# Surrogate-model predictions for possibly hypothetical materials

| Crystal | Space group | Theory | Predicted smallest direct gap including spin–orbit coupling (SOC) [eV] |
|---|---|---|---|
| Cs3Fr2ReO6 | C2/m | ML-HSE | 3.35 |
| NaCa2SbCl8 | P2/m | ML-HSE | 3.90 |
| Cs2K9At3O9 | Pna21 | ML-HSE | 2.44 |
| Sr6Te2H2SeBr4 | P-3m1 | ML-r²SCAN+rVV10 | 3.06 |